Estimated by a model fitted to DFT

Crystal; Method; Remark; Work of separation [J/m²]
Pm-3n V3Sn(100) on Fm-3m Pd(100); estimated r2SCAN+rVV10; -; 4.41
R-3c NaNO3(10-11) on Fd-3m C(110); estimated r2SCAN+rVV10; -; 0.36
ErSb(100)/cubic GaN(100); estimated r2SCAN+rVV10; this method failed a lab check: work of separation; 2.67
Pca21 ZrO2(100) on Pnma LaYO3(001); estimated r2SCAN+rVV10; -; 1.9
Im-3m W(110) on I-42d CuGaSe2(101); estimated r2SCAN+rVV10; this method failed a lab check: work of separation; 2.35
Mo₃Te₄(101̄1)/V₃Sb(100); estimated r2SCAN+rVV10; -; 2.23
Nb₃Si₂(100)/WP₂(021); estimated r2SCAN+rVV10; -; 3.48
I4/mmm VNi3(001) on I-42d MgGeP2(001); estimated r2SCAN+rVV10; this method failed a lab check: work of separation; 3.48